Properties predicted by machine learning for known or invented materials:

| Formula | Functional | Interface energy [J/m²] |
|---|---|---|
| ruthenium aluminide/InGaP₂ (110) | ML-DFT (r2SCAN) | 0.73 |
| VFe/InAlAs₂ (110) | ML-DFT (r2SCAN) | 1.63 |
| Ni₂In₃/H-terminated diamond (111) | ML-DFT (r2SCAN) | -0.10 |
| Tm on AlGaN2(0001) | ML-DFT (r2SCAN) | -2.46 |
| TiOs/aluminum phosphide (001) | ML-DFT (r2SCAN) | 1.38 |
| CoZn₁₃/3C-SiC (100) | ML-DFT (r2SCAN) | 1.76 |
| Ta3B4 on ZnO(0001) | ML-DFT (r2SCAN) | -0.79 |
| Y₃Si₅/gallium antimonide (110) | ML-DFT (r2SCAN) | 0.10 |
| V₃Pt/β-Ga₂O₃ (010) | ML-DFT (r2SCAN) | 1.01 |
| ZrW2 on Ge(001) | ML-DFT (r2SCAN) | 0.19 |
| PtGa₂/silicon (100) | ML-DFT (r2SCAN) | 0.76 |
| VNi₃/silicon (111), with segregated N | ML-DFT (r2SCAN) | -0.47 |
| dihafnium silicide/beryllium telluride (110) | ML-DFT (r2SCAN) | 1.02 |
| CaSi on ZnSe(110) | ML-DFT (r2SCAN) | -1.61 |
| Mo₃Ga/gallium arsenide (100) | ML-DFT (r2SCAN) | 1.48 |
| Mo8P5 on β-Ga2O3(-201) | ML-DFT (r2SCAN) | 1.24 |
| Sc₂Pt/gallium nitride (000-1) | ML-DFT (r2SCAN) | -0.51 |
| TiPt₈/cadmium sulfide (000-1) | ML-DFT (r2SCAN) | 0.79 |
| pentatantalum trisilicide/cadmium selenide (000-1) | ML-DFT (r2SCAN) | 1.05 |
| WRh3 on Si(110) | ML-DFT (r2SCAN) | -0.82 |
| iridium oxide/silicon (100), with segregated Pt | ML-DFT (r2SCAN) | -4.26 |
| VPd₃/cadmium telluride (001) | ML-DFT (r2SCAN) | 0.51 |
| palladium hydride/cadmium selenide (0001) | ML-DFT (r2SCAN) | 0.29 |
| PdSn/beryllium telluride (001) | ML-DFT (r2SCAN) | 0.92 |